Properties predicted by machine learning

| formula | symmetry | functional | remark | result |
|---|---|---|---|---|
| AuAg8In2Zn2La11 | C2, monoclinic | ML-r2SCAN | - | plasma frequency 2.14 eV |
| amorphous Ta43Si57 (2.608 g/cc) | - | ML-r2SCAN | a learned potential made the glass | static relative permittivity ε_r 18.5 |